Estimates, from a fitted model

Table. ML-estimated band gap E_g [electron-volts].
Cu<sub>2</sub>ZnSn<sub>0.72</sub>Ge<sub>0.28</sub>Se<sub>4</sub>: 1.07
LuIn<sub>2.9</sub>Co<sub>0.1</sub>Se<sub>6</sub>: 1.37
Ba2Cu2AsSe5: 1.52
Bi<sub>1.7</sub>Sm<sub>0.3</sub>Te<sub>3</sub>: 0.20
Pb<sub>2</sub>SO<sub>4</sub>F<sub>1.9</sub>B<sub>0.1</sub>: 4.33
Mn0.75Co0.25Sb2O6: 1.89
tetragonal VSrO<sub>2</sub>N (I4/mcm): 1.75
Sb<sub>0.6</sub>Bi<sub>0.4</sub>TeRh: 0.26
monoclinic Tl<sub>2</sub>Bi<sub>0.99</sub>Sb<sub>0.01</sub>P<sub>2</sub>S<sub>7</sub> (C2/c): 1.84
B8H5FeO5 (P21): 3.87
orthorhombic ZnTi<sub>0.25</sub>Zr<sub>0.75</sub>N<sub>2</sub> (Pna2<sub>1</sub>): 2.45
Cd<sub>1.7</sub>Mg<sub>0.3</sub>GaAgS<sub>4</sub>: 2.43
H<sub>14</sub>Ga<sub>5</sub>N<sub>3</sub>Br: 4.72
Be<sub>3</sub>SbAsS<sub>3</sub>: 1.38
monoclinic Ca<sub>4.55</sub>Mg<sub>0.45</sub>CoO<sub>6</sub> (C2/m): 3.19
Al0.59In0.41As0.75Sb0.25: 1.42